Machine-learning estimates, not calculations

| compound | symmetry | system | functional | remark | result |
|---|---|---|---|---|---|
| theta-Al2O3 | C2/m | P on O's site next to Si on O's site | surrogate HSE06 hybrid DFT | - | binding energy (positive if they attract) (between neutral defects) 2.25 eV |
| monoclinic ZrO2 | P21/c | Ga on Zr's site next to Sn on Zr's site | ML-HSE06 hybrid DFT | - | binding energy (positive if they attract) (Ga_Zr(-1) + Sn_Zr(-2) → Ga_Zr–Sn_Zr(-3)) 0.04 eV |
| zincite (zinc oxide) | - | Al-Zn pair (Al_Zn–Zn_i) | ML-HSE06 hybrid DFT | - | binding energy (positive if they attract) (between neutral defects) -0.68 eV |
| c-silicon | - | Sb-Co pair (Sb_Si–Co_i) | ML-predicted HSE06 hybrid DFT | - | binding energy (positive if they attract) (Sb_Si(+1) + Co_i(0) → Sb_Si–Co_i(+1)) -0.11 eV |
| β-Ga2O3 | C2/m | Ba on Ga's site next to Li on Ga's site | ML-estimated HSE06 hybrid DFT | shallow levels aren't counted | transition level above valence band (0/-1) 1.74 eV |
| baddeleyite-type hafnium oxide | - | Fe-Hf pair (FeHf–HfO) | ML-HSE06 hybrid DFT | shallow levels aren't counted | transition level above valence band (+3/+2) 2.65 eV |
| ordered Hf0.5Zr0.5O2 | Pc | N-Na pair (N_O–Na_i), alloy with ordered site occupancy | estimated HSE06 hybrid DFT | shallow levels aren't counted | transition level above valence band (+4/+2) 1.55 eV |
| hafnium silicate (HfSiO4) | I41/amd | Ag_i diffusion, zircon-type, charge state +2 | estimated HSE06 hybrid DFT | - | migration barrier 0.32 eV |
| cubic yttrium oxide | Ia-3 | N-Ni pair (N_O–Ni_i) | estimated HSE06 hybrid DFT | - | binding energy (positive if they attract) (N_O(0) + Ni_i(+1) → N_O–Ni_i(+1)) 0.96 eV |
| hexagonal gallium nitride | - | Li-N pair (Li_Ga–N_i) | estimated HSE06 hybrid DFT | - | binding energy (positive if they attract) (Li_Ga(-1) + N_i(+1) → Li_Ga–N_i(0)) 2.67 eV |
| zinc-blende gallium arsenide | F-43m | F-Co pair (F_As–Co_i) | estimated HSE06 hybrid DFT | - | binding energy (positive if they attract) (Fermi level at the conduction band's bottom) 1.47 eV |
| rutile tin dioxide | - | F-Na pair (FO–NaSn) | surrogate HSE06 hybrid DFT | shallow levels aren't counted | transition level above valence band (+2/+1) 0.06 eV |
| w-aluminum nitride | - | Co-K pair (Co_i–K_i) | surrogate HSE06 hybrid DFT | shallow levels aren't counted | transition level above valence band (+3/+2) 1.09 eV |
| strontium titanate (SrTiO3) | I4/mcm | diffusion of O-site I via O vacancies, tetragonal, charge state +3 | ML-estimated HSE06 hybrid DFT | - | migration barrier 1.21 eV |
| zinc-blende gallium antimonide | - | C-Ni pair (C_i–Ni_i) | estimated HSE06 hybrid DFT | shallow levels aren't counted | transition level below conduction band (0/-2) 0.11 eV |
| zinc-blende SiGe | F-43m | Ge on Si's site next to P on Ge's site, an ordered alloy | estimated HSE06 hybrid DFT | shallow levels aren't counted | transition level above valence band (+1/0) 0.94 eV |